Sc3Hf on amorphous HfO2 by ML-r2SCAN (remark: a learned potential made the glass) => unrelaxed work of separation 4.22 J/m²